Machine-learning estimates for real and hypothetical materials:

Crystal; Symmetry; System; Method; Remark; Result
Ti₀.₄₄B₀.₃₃Zr₀.₂₃ glass; -; -; ML-r²SCAN; a learned potential made the glass; formation energy -0.3 eV/atom
lithium copper fluorosulfate (LiCu(SO₄)F); #15; -; ML-HSE06, on the structure from r2SCAN+U; -; electronic permittivity in HSE06 2.6
Ba₃HfSe₅; #62; -; ML-r2SCAN, quasi-harmonic to first order; -; mean linear thermal expansion at 300 K by r2SCAN 17 10⁻⁶/K
Li₂LaMg₄ZrNi; #1; -; ML-r²SCAN; -; bulk modulus 41 GPa
single-layer SnSe supported on Ga(010); -; -; ML-r2SCAN+rVV10; -; unrelaxed work of separation 1.0 J/m²
K₂Ca₃Ta₂O₉; #155; -; ML-r²SCAN; -; bulk modulus 82 GPa
PtPd2; Immm; (101) surface; ML-r²SCAN; -; surface energy 1.7 J/m²
LiO(101̄2) covered by AgGaTe₂(101); -; -; ML-r2SCAN+rVV10; this method failed a lab check; work of separation 0.9 J/m²
La₃Ag₃Sn₄Pb₈Se₁₈; #2; T = 300 K; ML-r2SCAN+rVV10; -; isotopically pure lattice thermal conductivity 0.5 W/(m K)
Cs₄ScPu₃S₈; #166; (112̄0) facet; ML-r2SCAN+rVV10; -; ionization energy 2.9 eV
amorphous InLaOx (In:La = 93:7); -; -; ML-r2SCAN with HSE06's shift; "a learned potential made the glass; this method failed a lab check"; predicted Tauc gap 2.1 eV
trigonal Pr₂O₃(0001) covered by V₂AlC(0001), coincidence cell 2; -; -; ML-r2SCAN+rVV10; this method failed a lab check; work of separation 2.1 J/m²
Cs₂LiVS₄; #70; -; ML-r2SCAN+rVV10; -; bulk modulus 18 GPa
Mg₂TeSe; #156; Li atom occupying a Mg lattice site; ML-DD-RSH-CAM; further charges may be stable; transition level above valence band (0/-1) 0.7 eV
I4/mcm Ta2Si(101) on Pnnm PtO2(100); -; -; ML-r2SCAN+rVV10 with HSE06 band edges; this method failed a lab check; electron barrier 0.9 eV
Li₂PbCeSe₄; #10; -; ML-r2SCAN+rVV10; -; predicted band gap 0.4 eV